Machine-learning estimates, not calculations

rock-salt MgO, 1NN complex of La occupying one Mg site with the Ag_Mg substitutional defect
functional: ML-HSE06
stabilization energy of the pair in Ag_Mg(+1) + La_Mg(+1) → Ag_Mg–La_Mg(+2): -0.23 eV

c-In2O3, W_In-Cu_i pair
functional: ML-estimated HSE06
energy gain upon W_In(+3) + Cu_i(+1) + e⁻ → W_In–Cu_i(+3): -0.4 eV

wurtzite GaN in P63mc, Be on Ga's site next to interstitial Cl
functional: estimated HSE06
binding energy for Be_Ga(0) + Cl_i(+1) → Be_Ga–Cl_i(+1): 1.46 eV

rutile SnO2 in P42/mnm, complex of Ag in place of one Sn atom and a F atom occupying an O site
functional: surrogate HSE06
fixed-charge binding energy for Ag_Sn(0) + F_O(+1) → Ag_Sn–F_O(+1): 0.75 eV

monoclinic HfO2 in P21/c, Ba_Hf-N_i complex
functional: ML-estimated HSE06
pair binding energy at total charge -5: -0.73 eV

β-Ga2O3 in C2/m, Nb occupying one Ga site directly beside F occupying one O site
functional: surrogate HSE06
binding energy (positive if they attract) (F_O(+1) + Nb_Ga(0) → F_O–Nb_Ga(+1)): 0.02 eV

wurtzite AlN, Ge on the Al sublattice directly beside Ni at an interstitial site
functional: ML-predicted HSE06
binding energy of the complex formed via Ge_Al(-1) + Ni_i(0) → Ge_Al–Ni_i(-1): 0.8 eV

zinc-blende SiGe in F-43m, copper substituting for germanium next to an antimony atom occupying a germanium site, an ordered alloy
functional: ML-estimated HSE06
defect-pair binding energy for Cu_Ge(-3) + Sb_Ge(+1) → Cu_Ge–Sb_Ge(-2): 0.87 eV

C in Fd-3m, one Na atom in place of a host C atom and the In_C substitutional defect side by side
functional: estimated HSE06
energy released by the reaction In_C(-1) + Na_C(+1) → In_C–Na_C(0): 6.72 eV

diamond cubic Si, In atom occupying a Si site next to O on the Si site
functional: ML-HSE06
complex binding energy, In_Si(-1) + O_Si(0) → In_Si–O_Si(-1): 1.39 eV

zincite (ZnO), complex of In on the Zn sublattice and Nb substituting for Zn at nearest-neighbour separation
functional: ML-predicted HSE06
neutral-state association energy: -0.4 eV

rhombohedral perovskite LaAlO3, Zr_La-N_i complex
functional: surrogate HSE06
energy lowering upon pairing, Zr_La(+1) + N_i(0) → Zr_La–N_i(+1): 0.61 eV

zinc-blende ZnS, Ge on Zn's site next to N on S's site
functional: ML-HSE06
binding energy, neutral complex from neutral partners: 2.35 eV

sphalerite ZnTe, Na at a site normally held by Zn next to Zr substituting for Zn
functional: surrogate HSE06
energy gain upon Na_Zn(-1) + Zr_Zn(+2) → Na_Zn–Zr_Zn(+1): 0.64 eV

Cu2O in Pn-3m, nearest-neighbour configuration of one C atom in an interstitial position and Na substituting for Cu
functional: ML-estimated HSE06
binding energy of the +2 complex: 0.5 eV

bulk 2H-MoS2, Sn_Mo-Ta_Mo pair
functional: ML-estimated HSE06
binding energy associated with Sn_Mo(-2) + Ta_Mo(-1) → Sn_Mo–Ta_Mo(-3): -0.89 eV